Formula  Symmetry  Case  Theory  Result
Nb1 O12 P3 Sn1  R3c  -  ML-r²SCAN+rVV10  κ_L (avg., isotopically pure, 300 K, r2SCAN-BTE) 1.36 W/m-K
In1 Na4 O24 Sc3 Si8  P2  at T = 300 K  ML-r2SCAN meta-GGA  isotopically pure κ_ph 3.4 W/m-K
As2 Si1 Zn1  I-42d  temperature: 300  ML-r2SCAN meta-GGA  κ_L (avg., isotopically pure, 300 K, r2SCAN-BTE) 23.7 W/m-K
NaFe3(SO4)2(OH)6  R-3m  at 300 K  ML-r²SCAN+U  isotopically pure κ_ph 2.14 W/m-K
Ca2YAsBrO7  Pmna  at 300 K  ML-r2SCAN meta-GGA  isotopically pure κ_ph 2.10 W/m-K
NaLiThS3  Cmmm  temperature: 300  ML-r2SCAN meta-GGA  κ_L (avg., isotopically pure, 300 K, r2SCAN-BTE) 1.75 W/m-K
ordered MgSe0.75S0.25  R-3m  at T = 300 K  ML-r2SCAN meta-GGA  isotopically pure κ_ph 5.0 W/m-K
Ca3GeF8  I4/mmm  at 300 K  ML-r2SCAN meta-GGA  isotopically pure κ_ph 2.85 W/m-K